Values estimated by a neural network for real and hypothetical materials (not first-principles results)

NbRh on 4H-SiC(0001)
functional: ML-r2SCAN meta-GGA
interface energy: 0.72 J/m²

ScSb on CdS(0001)
functional: ML-r2SCAN meta-GGA
interface energy: -1.12 J/m²

Sc/AlGaAs<sub>2</sub>(001) interface
functional: ML-r2SCAN meta-GGA
interface energy: -2.52 J/m²

LaPd3 on GaP(001)
functional: ML-r2SCAN meta-GGA
interface energy: 0.12 J/m²

Pd<sub>5</sub>In<sub>3</sub>/ZnTe(001) interface
functional: ML-r2SCAN meta-GGA
interface energy: 0.82 J/m²

NbB<sub>2</sub>/AlN(10-10) interface
functional: ML-r2SCAN meta-GGA
interface energy: 2.41 J/m²

TaMoN on AlGaN2(10-10)
functional: ML-r2SCAN meta-GGA
interface energy: 0.12 J/m²

VRh/α-Ga<sub>2</sub>O<sub>3</sub>(0001) interface
functional: ML-r2SCAN meta-GGA
interface energy: 0.46 J/m²

Rh2Sb on CdSe(10-10)
functional: ML-r2SCAN meta-GGA
interface energy: 0.73 J/m²

Sc<sub>3</sub>Si<sub>5</sub>/ZnSe(001) interface
functional: ML-r2SCAN meta-GGA
interface energy: -0.27 J/m²

Cd/InP(110) interface
functional: ML-r2SCAN meta-GGA
interface energy: 0.52 J/m²

V on AlGaN2(000-1)
functional: ML-r2SCAN meta-GGA
interface energy: -0.58 J/m²